Neural-network predictions for known or invented materials (not calculations)

Compound & Theory & Remark & Estimated optical band gap (Tauc) [eV] \\
\hline
amorphous Si46B26Al18Sc10 oxide & ML-r2SCAN with HSE06's shift & a learned potential made the glass; this method failed a lab check & 6.41 \\